Learned estimates of DFT results for known or invented materials

Cd1 Na1 O4 P1 in Pnma, Li interstitial by ML-r2SCAN with HSE06 band edges (remark: further charges may be stable) → trap level Et − Ev (0/+1) 4.50 eV
Sr4BiP2 in I-42d by ML-r2SCAN+rVV10 → formation energy -1.17 eV atom⁻¹
Ra2MgUO6 in Fm-3m, Mg and U on each other's sites, charge: 0 by ML-r2SCAN meta-GGA → total energy change on exchanging the positions of two nearby atoms 3.84 eV
S25 Ti23 (100) surface in Pm by ML-RPBE → RPBE-calculated adsorption energy E_ads for OH -1.87 eV